Properties predicted by machine learning for materials that may not exist:

We ran ML-r²SCAN+rVV10 on Rb2CsInP2 (C2/m) and found that its conduction-band effective mass is 0.238 mₑ.

When NiSb2 on a ZnS(001) substrate is calculated with ML-r²SCAN, the interfacial energy per unit area (γ_int) is 1.01 J/m2.

When Y2ZrGeTe6 (Pmn21) is calculated with ML-HSE06, the predicted bandgap is 0.75 eV.

We ran ML-r²SCAN with HSE06's shift on amorphous In59Ge26N15 oxide (remark: a learned potential made the glass; this method failed a lab check) and found that its predicted Tauc gap is 2.84 eV.

When non-crystalline Ti0.59Ta0.37Pb0.04Ox is calculated with ML-r²SCAN+rVV10 (remark: a learned potential made the glass), the per-atom formation energy is -3.14 eV/atom.

When non-crystalline ZnPbOx (Zn:Pb = 51:49) is calculated with ML-r²SCAN+rVV10 (remark: a learned potential made the glass), the density is 7.36 g cm⁻³.

When SrAl4O7(100) deposited on Ge(111) is calculated with ML-r²SCAN+rVV10 (remark: this method failed a lab check), the ideal work of separation (W_sep) is 0.87 J/m2.

When Fe16MoSi15O48 (P1, no. 1) is calculated with ML-r²SCAN+U, the compression modulus is 98 GPa.

We ran ML-r²SCAN+rVV10 on 1L WSSe (Se side down) supported on Zr(10-10) and found that its Wad (unrelaxed) is 1.44 J/m2.

When GaH3 (Cmcm) is calculated with ML-r²SCAN, the high-frequency dielectric constant ε∞ is 3.65.

We ran ML-r²SCAN+rVV10 on a neutral vacant N site (VN) in La6Ge2NS (P21/c, no. 14) (N-rich limit) and found that its E_form is 3.74 eV.

When a-Sc0.49Sn0.35Sb0.16 is calculated with ML-r²SCAN with HSE06's shift (remark: a learned potential made the glass; this method failed a lab check), the predicted Tauc gap is 1.79 eV.

When SrBiO3 (C2/c, no. 15) is calculated with ML-HSE06, the predicted bandgap is 1.43 eV.

When ordered Ba0.5Ca0.5P (P-62m, no. 189) is calculated with ML-r²SCAN+rVV10 (remark: without LO-TO splitting), the top zone-centre optical mode is 435 cm⁻¹.

We ran ML-r²SCAN+rVV10 on non-crystalline Hf0.51Ta0.35Nb0.14Ox (remark: a learned potential made the glass) and found that its density is 8.03 g cm⁻³.

We ran ML-r²SCAN on ScHgPd5Pt (Pbam) and found that its ωp is 4.00 eV.